Estimates from a network trained on simulations for possibly hypothetical materials (not simulated directly):

1. GaN channel with an a-Mg0.6Cu0.4O dielectric: ML-r2SCAN with hybrid band edges (remark: a learned potential made the glass; this method failed a lab check) band offset CBM(Mg0.6Cu0.4O1) − CBM(GaN) 0.5 eV
2. Zr2TiSi4Sb2 (P4/nmm): ML-r2SCAN meta-GGA electrical resistivity at 300 K 20 μΩ·cm
3. La2ZrS5 (#62), B-on-La substitution: an ML model of the study of a defect (r2SCAN, against HSE06's band edges) (remark: further charges may be stable) formation energy of the defect with the Fermi level at mid-gap, under growth conditions that favour it 2.4 eV
4. Mg8Hg3GeTe12 (P1), (1-14) surface: ML-r2SCAN meta-GGA specific surface energy 0.3 J/m^2
5. glassy Y16Al13Hf9.2O61.8: ML-r2SCAN+rVV10 (remark: a learned potential made the glass) Young's modulus 130 GPa
6. LaZn5 contact on CdSe(0001): ML-r2SCAN meta-GGA γ_int -0.8 J/m^2
7. ZnxCd1−xSe (x = 0.4375)/Zn0.5Mg0.5Se0.6875Te0.3125 heterojunction, (001) orientation, at the in-plane lattice constant of Zn0.5Cd0.5Se: ML-HSE06+SOC (remark: this method failed a lab check) band offset VBM(Zn0.4375Cd0.5625Se) − VBM(Zn0.5Mg0.5Se0.6875Te0.3125) -0.2 eV
8. V2H contact on InGaP2(001): ML-r2SCAN with HSE06 band edges (remark: this method failed a lab check) n-type Schottky barrier height 0.8 eV
9. amorphous Ge14Sb15Ag17Te54: ML-r2SCAN+rVV10 (remark: a learned potential made the glass) density 6.3 g/cm^3
10. 1:2 ordered perovskite barium magnesium tantalate: ML-HSE06 hybrid DFT estimated bandgap 4.9 eV
11. BaAl4O7 (#31), La-on-Ba substitution, growth conditions giving the lowest defect formation energy: ML-r2SCAN with HSE06 band edges (remark: further charges may be stable) formation energy for EF in the middle of the band gap -0.7 eV
12. Mn2GeAl (110) (#26): ML-r2SCAN+rVV10 specific surface energy 1.5 J/m^2
13. NbAu2 on ZnTe(001): ML-r2SCAN meta-GGA γ_int 1.1 J/m^2
14. potassium cobalt fluoride (#221): ML-r2SCAN+U electron effective mass 13 m_e
15. KNa4Ca4(AsO4)4F (001) (#4): ML-r2SCAN meta-GGA IP 6.0 eV
16. a-SiO2/(Al,Mg)Ox/a-HfO2 (Al:Mg = 50:50 in the interlayer): ML-r2SCAN meta-GGA (remark: a learned potential made the glass; this method failed a lab check; the HfO2 is largely crystalline) threshold voltage shift ΔVth -0.13 V
17. BeBi2O4 (#148): ML-r2SCAN, quasi-harmonic to first order r²SCAN orientation-averaged coefficient of linear thermal expansion at 300 K 7 ppm/°C
18. SrMg4AgIn2 (#166): ML-r2SCAN meta-GGA estimated bandgap 0.0 eV
19. Ca2Ni3C (#71): ML-r2SCAN meta-GGA formation energy -0.1 eV/atom
20. CuPd(110)/Ti-terminated 211 MAX-structured Ti2AlN(0001): ML-r2SCAN+rVV10 (remark: this method failed a lab check) ideal work of separation (W_sep) 5.0 J/m^2
21. Cd2NiCSO3 (#4): ML-r2SCAN meta-GGA electron effective mass 1.2 m_e
22. Ti3Zn3Re2O16 (101) (#43): ML-r2SCAN meta-GGA IP 7.5 eV
23. Li12Mo4BiO3(HPO4)3(PO4)4(OH) (P1): ML-r2SCAN+U estimated bandgap 2.5 eV
24. Cs(100) (Im-3m)/Li3Sb(111) (Fm-3m) interface: ML-r2SCAN+rVV10 with HSE06 band edges (remark: this method failed a lab check) n-type Schottky barrier height 0.2 eV
25. CuMg2LaSe4 (#121): ML-r2SCAN+rVV10 (remark: without LO-TO splitting) ω_max(Γ) 285 cm-1
26. CoCu4Te6IrRh7 (111) (#229): an ML model of the study of adsorption in HSE06+D4 (starting from r2SCAN+rVV10's structures) H* adsorption energy ΔE_ads (hybrid DFT, HSE06+D4) -0.8 eV
27. Na2ZnTiS4 (111) (#10): ML-r2SCAN meta-GGA IP 5.1 eV
28. AgMnInTe3 (101) (#8), from the bulk band edges: ML-r2SCAN meta-GGA IP 5.3 eV
29. In0.5Ga0.5P/In0.0625Al0.8125Ga0.125As on In0.5Al0.5P(001): ML-HSE06+SOC (remark: this method failed a lab check) band offset VBM(In0.5Ga0.5P) − VBM(In0.0625Al0.8125Ga0.125As) 0.0 eV
30. LiNb2Ga4 (001) (#139): ML-r2SCAN meta-GGA workfunction 3.7 eV
31. PbLaAuSe3 (#11): ML-r2SCAN+rVV10 electron effective mass 0.4 m_e
32. KZnF3(100) (Pm-3m)/In2S3(001) (I41/amd) interface: ML-r2SCAN+rVV10 with HSE06 band edges band offset VBM(KZnF3) − VBM(In2S3) -2.1 eV